Estimates, from a fitted model

ML-estimated bandgap [electron volts]:
KNi4V3O12 = 2.09
KTaS2O7 = 4.44
BaNiGeO₄ = 3.66
Na₃AlSb₂ = 1.13
Mg₀.₆₂Zn₀.₃₈WO₄ = 4.07
NdZn₀.₉₈Cu₀.₀₂SbO = 1.08
V₂S₁.₈₄Se₀.₁₆O₁₁ = 2.43
Ga0.8Hg0.1Sb0.9Te0.2 = 0.62
Al0.61Ga0.39As (P63mc) = 2.13
cubic Tl₃NbTe₀.₂₃S₃.₇₇ (P4̄3m, cubic) = 2.05
Sn₂SbInSe₅ = 0.89
BiCl₀.₁I₂.₉ = 1.79
KBeSb = 1.39
orthorhombic SiNiSe₀.₉₂Te₀.₀₈ (Pca2₁, orthorhombic) = 0.65
TlBi0.1Sb0.9Se2 = 0.62
Cu1.9008Tl0.0192Zn0.98Ge0.18Si0.85Se4 (Pc) = 1.96